Estimated by a model fitted to DFT

1. P63/mmc MnAs(10-10) on R-3m PtCoO2(01-12): surrogate r²SCAN+rVV10 work of separation per unit area 1.53 J/m²
2. Li(100)/BaPbO3(100): surrogate r²SCAN+rVV10 (remark: this method failed a lab check: work of separation) work of separation per unit area 4.43 J/m²
3. Cu2ZnSiTe4(001)/Cu2CdGeSe4(001): surrogate r²SCAN+rVV10 work of separation per unit area 0.67 J/m²
4. K2PdCl4(100)/NaErS2(0001): surrogate r²SCAN+rVV10 work of separation per unit area 0.79 J/m²